Estimates from a network trained on simulations for possibly hypothetical materials (not simulated directly).

Q: What does ML-r2SCAN give for AuScS2 (space group R3m)?
A: The effective mass of electrons is 0.54 m_e.

Q: What does ML-r2SCAN+rVV10 with HSE06 band edges give for Fd-3m LiZn(110) on C2/c Y2GeO5(20-1) (remark: this method failed a lab check)?
A: The Schottky barrier to the conduction band is 1.31 eV.

Q: What does ML-r2SCAN give for BP(110) contacted by NbRh3?
A: The interfacial energy per unit area (γ_int) is 1.35 J m⁻².

Q: What does ML-PBEsol+SOC give for KSc3Se4 (space group P63/mmc)?
A: The bulk resistivity at room temperature is 60 μΩ·cm.

Q: What does ML-r2SCAN+rVV10 give for VPSe4 in bilayer form (remark: this method failed a lab check)?
A: The work of adhesion is 0.268 J m⁻².

Task: estimate the ML-HSE06+SOC result for In0.125Al0.875P/Al0.9375Ga0.0625As on GaAs(001) (remark: this method failed a lab check).
Answer: band offset CBM(Al0.9375Ga0.0625As) − CBM(In0.125Al0.875P) 0.35 eV

Task: estimate the ML-r2SCAN result for MgBe3Cd2Se6 (space group Pm).
Answer: optical dielectric constant 5.70

Q: What does ML-r2SCAN give for SrZr3CSe5 (space group P21/c)?
A: The estimated band gap is 0.00 eV.